Surrogate-model predictions

compound & functional & remark & work of separation [J/m²] \\
\hline
Au(100)/BaCu$_{2}$Se$_{2}$(100) stack & ML-predicted r2SCAN+rVV10 & this method failed a lab check: work of separation & 1.7 \\
Mo$_{2}$N(101)/YH$_{2}$(110) stack & ML-predicted r2SCAN+rVV10 & - & 2.6 \\
VB(001)/Te$_{2}$O$_{5}$(100) stack & ML-predicted r2SCAN+rVV10 & this method failed a lab check: work of separation & 3.3 \\
Cmcm CaAg(010) on Pm-3m TbMg(110) & ML-predicted r2SCAN+rVV10 & - & 1.1 \\
P-3m1 ZrTe2(0001) on R32 Ni3S2(01-12) & ML-predicted r2SCAN+rVV10 & - & 1.1 \\
PbCl$_{2}$(001)/KInTe$_{2}$(100) stack & ML-predicted r2SCAN+rVV10 & - & 0.4 \\
Ru$_{2}$Si(010)/cubic C(110) stack & ML-predicted r2SCAN+rVV10 & this method failed a lab check: work of separation & 4.5 \\
Rh$_{2}$O$_{3}$(100)/MgS(100) stack & ML-predicted r2SCAN+rVV10 & - & 2.6 \\
Fm-3m PbS(110) on Pm-3m Ca3PN(110) & ML-predicted r2SCAN+rVV10 & - & 1 \\
YZn(111)/AlTi$_{4}$N$_{3}$(0001) stack & ML-predicted r2SCAN+rVV10 & - & 3.4 \\
Ir(110)/YGe(010) stack & ML-predicted r2SCAN+rVV10 & - & 4.5 \\
BP(110)/YScO$_{3}$(100) stack & ML-predicted r2SCAN+rVV10 & - & 1.5 \\
IrO$_{2}$(110)/YbIn(111) stack & ML-predicted r2SCAN+rVV10 & - & 3.3 \\
Fd-3m ZrW2(110) on Fm-3m Na2S(110) & ML-predicted r2SCAN+rVV10 & this method failed a lab check: work of separation & 1.4 \\
Pm-3m AuZn(110) on R-3m Bi(01-12) & ML-predicted r2SCAN+rVV10 & - & 1.2 \\
Pnma SrNbO3(010) on Cmcm ZrSi2(010) & ML-predicted r2SCAN+rVV10 & - & 2.6 \\
CuSe$_{2}$(001)/hexagonal BN(0001) stack & ML-predicted r2SCAN+rVV10 & this method failed a lab check: work of separation & 0.3 \\
Al-terminated Nb$_{2}$AlC(0001) (211 MAX type)–Ti(0001) interface & ML-predicted r2SCAN+rVV10 & this method has passed no lab check, and failed one on pairs that react & 4 \\
Ca(110)/hexagonal C(0001) stack & ML-predicted r2SCAN+rVV10 & - & 0.8 \\
Cmcm HfGe2(001) on Pnma TlAgTe(100) & ML-predicted r2SCAN+rVV10 & this method failed a lab check: work of separation & 0.9 \\
MoSi$_{2}$(110)/rhombohedral InSe(0001) stack & ML-predicted r2SCAN+rVV10 & this method failed a lab check: work of separation & 0.6 \\
P63/mmc Zr(10-11) on Fm-3m NiSi2(111) & ML-predicted r2SCAN+rVV10 & - & 3.8 \\
I4/m Nb5Se4(110) on I4/mmm Pr2O2Te(101) & ML-predicted r2SCAN+rVV10 & this method failed a lab check: work of separation & 0.8 \\
Cmcm ScSi(001) on Im-3m K(110) & ML-predicted r2SCAN+rVV10 & - & 0.7 \\